Estimated by a model fitted to DFT

Formula  Method  Remark  Work of separation [J/m²]
R-3c AlF3(0001) on R-3c Cr2O3(0001)  surrogate r²SCAN+rVV10  -  1
P4/mmm MnPd(101) on P-62m TaN(10-10)  surrogate r²SCAN+rVV10  -  3.62
β′-TaRu(101) on cubic YPt3(100)  surrogate r²SCAN+rVV10  -  4.97
cubic LaPd3(100) on cubic LiBr(100)  surrogate r²SCAN+rVV10  this method failed a lab check: work of separation  0.58
hexagonal Pt2Si3(0001) on fcc Ni(110)  surrogate r²SCAN+rVV10  -  4.43
AlB2-type YSi2(11-20) on cubic ScSb(100)  surrogate r²SCAN+rVV10  -  1.08
cubic LaPt2(111) on hexagonal AlN(11-20)  surrogate r²SCAN+rVV10  this method failed a lab check: work of separation  2.11
cubic InSb(111)A on trigonal SrMg2Bi2(0001)  surrogate r²SCAN+rVV10  -  0.87
rhombohedral PtTe(0001) on orthorhombic W2C(111)  surrogate r²SCAN+rVV10  -  1.99
C15 YPt2(111) on orthorhombic LaGaO3(110)  surrogate r²SCAN+rVV10  this method failed a lab check: work of separation  2.09
monoclinic HfS3(001) on anti-PbCl2-type Cs2S(100)  surrogate r²SCAN+rVV10  -  0.33
Ni(111) deposited on TiSi(001)  surrogate r²SCAN+rVV10  this method has passed no lab check, and failed one on pairs that react  3.85
AlB2-type ThNi2(10-10) on antiperovskite Ti3AlN(110)  surrogate r²SCAN+rVV10  -  5.27
P6/mmm ZrB2(10-11) on P6/mmm LaCu2(10-11)  surrogate r²SCAN+rVV10  -  2.6
orthorhombic CrB(010) on tetragonal ZrSiS(001)  surrogate r²SCAN+rVV10  -  2.28
La(111) deposited on Ni2B(101)  surrogate r²SCAN+rVV10  this method has passed no lab check, and failed one on pairs that react  3.65
orthorhombic LaCrO3(001) on cubic CuCl(110)  surrogate r²SCAN+rVV10  -  0.73
P-6m2 ZrTe(10-10) on P41212 MgAs4(100)  surrogate r²SCAN+rVV10  this method failed a lab check: work of separation  0.27
bcc Li(100) on tetragonal TiSb2(110)  surrogate r²SCAN+rVV10  -  1.68
hexagonal Nb2GaC(0001) on L10 NbIr(101)  surrogate r²SCAN+rVV10  -  4.96
L10 NbIr(100) on orthorhombic Ta3S2(010)  surrogate r²SCAN+rVV10  -  2.46
cubic GaAs(110) on tetragonal AlInP2(112) [zincblende (110)]  surrogate r²SCAN+rVV10  -  1.85
hexagonal Ru(10-11) on tetragonal Ta2Ni(110)  surrogate r²SCAN+rVV10  -  6.11
Pt(111) deposited on MoSi2(001)  surrogate r²SCAN+rVV10  this method has passed no lab check, and failed one on pairs that react  4.86